# Machine-learning estimates for materials that may not exist (not simulated directly)

When glassy SiBN (atomic ratio Si:B:N = 6:46:48, 2.648 g/cm3) is calculated with ML-r2SCAN (remark: a learned potential made the glass), the static dielectric constant is 8.0.
When glassy aluminum lanthanum strontium oxide (La/(Al+La+Sr) = 0.39, Sr/(Al+La+Sr) = 0.04) is calculated with ML-r2SCAN (remark: a learned potential made the glass), the static dielectric constant is 15.2.